ML-PBE0 predicts that Pa2CdBi6O15 (space group Immm) (remark: without LO-TO splitting) has a highest phonon wavenumber at q = 0 (without LO–TO splitting) of 704 1/cm.

ML-r2SCAN+rVV10 predicts that SrCaSnAs2 (space group Cmc21) (remark: without LO-TO splitting) has a highest phonon wavenumber at q = 0 (without LO–TO splitting) of 228 1/cm.

ML-DFT (r2SCAN) predicts that Y2Sc4Ga3Bi3O21 (space group P21/c) (remark: without LO-TO splitting) has a highest phonon wavenumber at q = 0 (without LO–TO splitting) of 717 1/cm.

ML-r2SCAN+U predicts that CaCrF6 (space group Fm-3m) (remark: without LO-TO splitting) has a highest phonon wavenumber at q = 0 (without LO–TO splitting) of 658 1/cm.

ML-r2SCAN+rVV10 predicts that Ta4Se3 (space group R-3m) (remark: without LO-TO splitting) has a highest phonon wavenumber at q = 0 (without LO–TO splitting) of 246 1/cm.

ML-DFT (r2SCAN) predicts that LiAsF6·H2O (space group Imma) (remark: without LO-TO splitting) has a highest phonon wavenumber at q = 0 (without LO–TO splitting) of 3762 1/cm.

ML-r2SCAN+rVV10 gives C12H12Cl2MgN2O2 (space group P-1) (remark: without LO-TO splitting) a highest phonon wavenumber at q = 0 (without LO–TO splitting) of 3439 1/cm.

ML-r2SCANh predicts that Zn2ScAsO6 (space group R3) (remark: without LO-TO splitting) has a highest phonon wavenumber at q = 0 (without LO–TO splitting) of 736 1/cm.

ML-r2SCANh gives SrLa6Al2Si6O25 (space group Pbca) (remark: without LO-TO splitting) a highest phonon wavenumber at q = 0 (without LO–TO splitting) of 1091 1/cm.

ML-r2SCAN+U gives CsAl(HAsS4)F2 (space group C2221) (remark: without LO-TO splitting) a highest phonon wavenumber at q = 0 (without LO–TO splitting) of 2549 1/cm.

ML-DFT (r2SCAN) predicts that TlNO2 (space group P3121) (remark: without LO-TO splitting) has a highest phonon wavenumber at q = 0 (without LO–TO splitting) of 1353 1/cm.

ML-DFT (r2SCAN) predicts that Dy14Ge7Pd7CO44 (space group P-1) (remark: without LO-TO splitting) has a highest phonon wavenumber at q = 0 (without LO–TO splitting) of 914 1/cm.

ML-r2SCAN+rVV10 gives CdTe (space group P212121) (remark: without LO-TO splitting) a highest phonon wavenumber at q = 0 (without LO–TO splitting) of 159 1/cm.

ML-r2SCAN+U gives LiCrSiO4 (space group Imma) (remark: without LO-TO splitting) a highest phonon wavenumber at q = 0 (without LO–TO splitting) of 856 1/cm.

ML-r2SCAN+rVV10 gives KScZnSe3 (space group Pc) (remark: without LO-TO splitting) a highest phonon wavenumber at q = 0 (without LO–TO splitting) of 284 1/cm.

ML-r2SCAN+U gives Na2SrNi(NO2)6 (space group Fm-3) (remark: without LO-TO splitting) a highest phonon wavenumber at q = 0 (without LO–TO splitting) of 1416 1/cm.

ML-DFT (r2SCAN) gives CdCr2Se4 (space group Fd-3m) (remark: without LO-TO splitting) a highest phonon wavenumber at q = 0 (without LO–TO splitting) of 285 1/cm.

ML-r2SCAN+rVV10 gives C22H32Na2O16 (space group P-1) (remark: without LO-TO splitting) a highest phonon wavenumber at q = 0 (without LO–TO splitting) of 3518 1/cm.

ML-DFT (r2SCAN) predicts that RbScO2 (space group R-3m) (remark: without LO-TO splitting) has a highest phonon wavenumber at q = 0 (without LO–TO splitting) of 535 1/cm.

ML-r2SCAN+U gives Mg2(OH)3Br (space group C2/m) (remark: without LO-TO splitting) a highest phonon wavenumber at q = 0 (without LO–TO splitting) of 3775 1/cm.

ML-DFT (r2SCAN) gives SrMo2O7 (space group P1) (remark: without LO-TO splitting) a highest phonon wavenumber at q = 0 (without LO–TO splitting) of 976 1/cm.

ML-r2SCAN+U+rVV10 predicts that NiI2 (space group R-3m) (remark: without LO-TO splitting) has a highest phonon wavenumber at q = 0 (without LO–TO splitting) of 190 1/cm.

ML-DFT (r2SCAN) gives AlTa3(AsO4)6 (space group R3) (remark: without LO-TO splitting) a highest phonon wavenumber at q = 0 (without LO–TO splitting) of 1078 1/cm.

ML-DFT (r2SCAN) predicts that Ca2TiSi2O8 (space group Cmcm) (remark: without LO-TO splitting) has a highest phonon wavenumber at q = 0 (without LO–TO splitting) of 1082 1/cm.

ML-DFT (r2SCAN) predicts that AlPo2F11 (space group R-3c) (remark: without LO-TO splitting) has a highest phonon wavenumber at q = 0 (without LO–TO splitting) of 642 1/cm.

ML-DFT (r2SCAN) gives La2P3N7 (space group C2/c) (remark: without LO-TO splitting) a highest phonon wavenumber at q = 0 (without LO–TO splitting) of 1133 1/cm.

ML-DFT (r2SCAN) gives Ac9Al5Cr2S3O21 (space group P63/mmc) (remark: without LO-TO splitting) a highest phonon wavenumber at q = 0 (without LO–TO splitting) of 854 1/cm.

ML-r2SCAN+U predicts that Na5In3As2S10 (space group P1) (remark: without LO-TO splitting) has a highest phonon wavenumber at q = 0 (without LO–TO splitting) of 361 1/cm.

ML-DFT (r2SCAN) gives Ba2YPuO6 (space group C2/m) (remark: without LO-TO splitting) a highest phonon wavenumber at q = 0 (without LO–TO splitting) of 713 1/cm.

ML-r2SCAN+U predicts that Ta2V4N9 (space group P-3c1) (remark: without LO-TO splitting) has a highest phonon wavenumber at q = 0 (without LO–TO splitting) of 777 1/cm.

ML-PBE0 gives LaTiF7 (space group P21/c) (remark: without LO-TO splitting) a highest phonon wavenumber at q = 0 (without LO–TO splitting) of 671 1/cm.

ML-DFT (r2SCAN) predicts that HfGe2 (space group Cmcm) (remark: without LO-TO splitting) has a highest phonon wavenumber at q = 0 (without LO–TO splitting) of 237 1/cm.